Compound  Symmetry  System  Method  Remark  Result
Na2O4PuSr  P2/m, no. 10  -  ML-r2SCAN  -  E_f -2.68 eV/atom
Al2Au8Bi  C2/m, no. 12  -  ML-r2SCAN  -  estimated Eg 0.00 eV
Zn0.75Mg0.25Se/AlAs0.8125P0.1875 on GaAs(001)  -  -  ML-HSE06 + spin-orbit coupling  this method failed a lab check  Ev(Zn0.75Mg0.25Se) - Ev(AlAs0.8125P0.1875) -0.59 eV
chalcopyrite Ga0.5Al0.5P  -  migration of the Al interstitial, ion charge: 3, path: the easiest  ML-r2SCAN on a learned potential's paths  -  E_mig 1.25 eV
1L InSe supported on In(101)  -  -  ML-r2SCAN+rVV10  -  Wad (unrelaxed) 0.35 J m-2
Al3Sc(111) bonded to HfO2(101) (tetragonal zirconia type)  -  -  ML-r2SCAN+rVV10 with HSE06 band edges  -  electron injection barrier 1.87 eV
Pm-3m SrTiO3(110) deposited on F-43m VFeSb(110)  -  -  ML-r2SCAN+rVV10  this method failed a lab check  ideal work of separation 2.10 J m-2
O4SrY2  Cmcm, no. 63  F on the O site  ML-r2SCAN with HSE06 band edges  further charges may be stable  charge-state transition level (+1/0) referenced to the VBM 4.67 eV
Ga2InIr2  Pmmm, no. 47  -  ML-r2SCAN  -  plasma energy ħω_p 5.61 eV
BaHgSi (2 1 0) surface  P213, no. 198  -  ML-PBEsol  -  work function φ 3.07 eV
ErS3Ti (0 1 0) surface  Pnma, no. 62  -  an ML model of the study of adsorption in HSE06 (starting from r2SCAN+rVV10's structures)  -  HSE06 ΔE_ads(O) -0.77 eV
a-Si0.59B0.29P0.12O1.915  -  -  ML-r2SCAN+rVV10  a learned potential made the glass  tensile modulus 49.1 GPa